Estimates, from a fitted model

For comparison, Hf3 P4 has an ML-estimated volume resistivity of 450 μΩ cm.